Surrogate-model predictions

ML-r2SCAN+rVV10 predicts that the perovskite Ti$_3$AlC(110)/cubic LuPd(110) interface has a work of separation (WoS) of 3.03 J/m2.
ML-r2SCAN+rVV10 gives P63/mmc Mg(0001) on Pnma GdScO3(100) (remark: this method failed a lab check: work of separation) a work of separation (WoS) of 1.13 J/m2.
ML-r2SCAN+rVV10 predicts that Fm-3m La(100) on Pnma SrHfO3(010) (remark: this method failed a lab check: work of separation) has a work of separation (WoS) of 1.57 J/m2.
ML-r2SCAN+rVV10 predicts that the C49-structured TiSi$_2$(001)/Sc(0001) interface (remark: this method has passed no lab check, and failed one on pairs that react) has an interfacial cleavage energy of 3.53 J/m2.
ML-r2SCAN+rVV10 gives Pnnm Pd2B(110) on P42/mnm TaO2(100) a work of separation (WoS) of 0.95 J/m2.
ML-r2SCAN+rVV10 gives the monoclinic Pd$_5$B$_2$(100)/tetragonal Ti$_3$Ge(101) interface a work of separation (WoS) of 3.78 J/m2.
ML-r2SCAN+rVV10 gives Fm-3m NbN(100) on P63/mmc Ti2AlN(0001) a work of separation (WoS) of 4.11 J/m2.
ML-r2SCAN+rVV10 predicts that the monoclinic TiS$_3$(101)/orthorhombic GeAsSe(001) interface has a work of separation (WoS) of 0.22 J/m2.
ML-r2SCAN+rVV10 gives TiN(001) on Si2N2O(010) (sinoite structure) (remark: this method failed its lab check) an interfacial cleavage energy of 1.82 J/m2.
ML-r2SCAN+rVV10 gives the cubic V$_3$Sb(110)/hexagonal Ti$_3$Se$_4$(10$\bar{1}$0) interface a work of separation (WoS) of 2.97 J/m2.
ML-r2SCAN+rVV10 predicts that the cubic HfW$_2$(111)/MAX-phase V$_2$GaC(0001) interface has a work of separation (WoS) of 5.69 J/m2.
ML-r2SCAN+rVV10 predicts that the trigonal Ta$_2$C(0001)/tetragonal Sr$_3$Ti$_2$O$_7$(001) interface (remark: this method failed a lab check: work of separation) has a work of separation (WoS) of 1.31 J/m2.
ML-r2SCAN+rVV10 gives the L12 NbIr$_3$(100)/hexagonal Ta$_3$AlC$_2$(0001) interface a work of separation (WoS) of 6.81 J/m2.
ML-r2SCAN+rVV10 predicts that the trigonal Sc$_2$C(0001)/cubic SrHg(111) interface has a work of separation (WoS) of 1.94 J/m2.
ML-r2SCAN+rVV10 predicts that the monoclinic Co$_2$Al$_9$(101)/hexagonal La(0001) interface has a work of separation (WoS) of 2.79 J/m2.
ML-r2SCAN+rVV10 gives the rhombohedral Bi(01$\bar{1}$2)/α-V$_2$C(010) interface a work of separation (WoS) of 2.64 J/m2.